Learned estimates of DFT results for real and hypothetical materials (not first-principles results)

1. NaLiTe (space group Pnma), Te vacancy, in the growth that favours it most: ML-r²SCAN+rVV10 with HSE06 band edges (remark: further charges may be stable) formation energy with Fermi level in mid gap 0.72 eV
2. Ra6La6ReTcO24 (space group #8): ML-r2SCAN meta-GGA shear modulus 43.7 GPa
3. BrSbS2 (space group #2): ML-r²SCAN+rVV10 mean electron effective mass 0.63 m_e
4. PRuSiO5 (space group #15): ML-HSE06 hybrid DFT predicted band gap 2.32 eV
5. KSc5S8 (3 1 -2) surface (space group #12): ML-r2SCAN meta-GGA ionization energy 5.74 eV
6. Si(111) covered by Pd, with interfacial As: ML-r²SCAN with HSE06 band edges (remark: this method failed a lab check) electron barrier 0.47 eV
7. chalcopyrite MgGeSb2, O-on-Sb substitution: ML-r²SCAN+rVV10 with HSE06 band edges (remark: further charges may be stable) transition level above valence band (+1/0) 0.08 eV
8. Nb5Mo5Ge6 (space group #8): ML-r2SCAN meta-GGA formation energy -0.31 eV/atom